orthorhombic zinc tin phosphide ZnSnP14 (Pnma, #62), S_P defect by ML-DD-RSH-CAM (remark: further charges may be stable) => E(+1/0) - E_VBM 1.48 eV
ScSI bilayer by ML-r2SCAN+rVV10 (remark: this method failed a lab check) => W_sep 0.217 J/m^2
P2/c YTaO4(001) on P63/mmc WSe2(0001) by ML-r2SCAN+rVV10 with HSE06 band edges => barrier height for holes going from YTaO4 to WSe2 -3.40 eV
hexagonal strontium magnesium silicide Sr5Mg19Si12 (P-62m, #189) by ML-DFT-r2SCAN => plasma frequency 0.65 eV
omega-phase titanium, dilute Pt impurity by ML-DFT-r2SCAN => heat of solution ΔH_sol from the pure element -1.81 eV
YAu/gallium nitride (000-1) Schottky junction by ML-DFT-r2SCAN => interfacial energy 0.71 J/m^2
Sr2Ca2Sb2Se (I4/mmm) by ML-r2SCAN+rVV10 => mh 0.56 m0
ZnCdSe (Zn content 43.75%)/magnesium selenide heterojunction on Hg0.25Mg0.75Se(001) by ML-HSE06+SOC (remark: this method failed a lab check) => barrier height for electrons going from Zn0.4375Cd0.5625Se to MgSe 1.01 eV